Approximate values from a learned model for real and hypothetical materials

compound & space group & system & functional & IP [eV] \\
\hline
Bi4As8O17 & Pc & (010) surface, from the bulk band edges & ML-HSE06 & 6.19 \\
Cd$_4$TeSe$_2$S (102) & I-42m, no. 121 & from the bulk band edges & ML-r2SCAN+rVV10 & 5.91 \\